A fitted model's guesses (not calculations):

[ML-r2SCAN+U] Ba2Fe3W2O12 (space group Pmm2), neutral W vacancy, W-rich: change in net magnetic moment = 0.48 Bohr magnetons
[ML-r2SCAN] Ac6Dy2Ga2O18Pu (space group Pnma, orthorhombic), neutral Vac_Ga, Ga-rich conditions (remark: 4f moments left out): change in net magnetic moment = -0.31 Bohr magnetons